Machine-learning estimates, not calculations

Li occupying one W site adjacent to substitutional La on the W site in tungstenite (WS2) (space group P63/mmc) was studied in ML-estimated HSE06, where its fixed-charge binding energy (q = -3) equals 0.43 eV.

N migration by the interstitial mechanism in ZrO2 (space group P42/nmc) (tetragonal, charge -1) was studied in estimated r2SCAN, where its migration barrier equals 1.35 eV.